Pnma GdScO3(100)/P-4m2 AlInAs2(001) [zincblende (100)] junction
functional: ML-r2SCAN+rVV10 with HSE06 band edges
remark: 4f levels left out
valence band step from the substrate to the film: -2.91 eV

R-3c CaCO3(10-14)/I-42d ZnSiAs2(110), fit 2
functional: ML-r2SCAN+rVV10
remark: this method failed a lab check
W_sep: 0.72 J/m^2

Pm-3m SrZrO3(100)/R-3m SrZrN2(10-14)
functional: ML-r2SCAN+rVV10
remark: this method failed a lab check
W_sep: 2.52 J/m^2

Bi2Si2O7 (Fd-3m), neutral Bi vacancy, Bi-rich
functional: ML-r2SCAN
formation energy: 4.69 eV

P42/mnm GeO2(110)/R-3m RbLaO2(10-14) junction
functional: ML-r2SCAN+rVV10 with HSE06 band edges
valence band step from the substrate to the film: -2.49 eV

Al2GaFe2Si24Mo11 (P63/m)
functional: ML-r2SCAN
heat of formation: -0.33 eV per atom

Cd3Ge2O5(OH)4 in bilayer form
functional: ML-r2SCAN+rVV10
remark: this method failed a lab check
work of separation W_sep: 0.404 J/m^2

ScLaO2Se (Cmc21), Se_O defect
functional: ML-r2SCAN with HSE06 band edges
remark: further charges may be stable
donor level (+1/0) above Ev: 0.38 eV

Sn (I41/amd), dilute Ni impurity
functional: ML-r2SCAN
impurity solution energy relative to its pure element: 0.56 eV

Bi2Zn2Ra2O (P63/mmc), bismuth–zinc anti-site defect pair, charge: 0
functional: ML-r2SCAN+rVV10
antisite pair formation energy (nearby sites): 2.58 eV

ZnSr2SeO6 (P63/mmc)
functional: ML-HSE06
predicted Eg: 2.77 eV

W2In3Se7 (P-6)
functional: ML-r2SCAN
static k value: 13.0

amorphous Al0.67Si0.33O1.382N0.188
functional: ML-r2SCAN with HSE06's shift
remark: a learned potential made the glass; this method failed a lab check
predicted Eg (Tauc): 5.62 eV

Ni2Ge (Pnma), (001)-oriented surface
functional: ML-r2SCAN
work function φ: 4.77 eV

CsTlTe6S (Cmcm)
functional: ML-HSE06
predicted Eg: 0.74 eV

α-Ga2O3(0001) with a Ta3B4 overlayer
functional: ML-r2SCAN
interface energy E_int: 0.19 J/m^2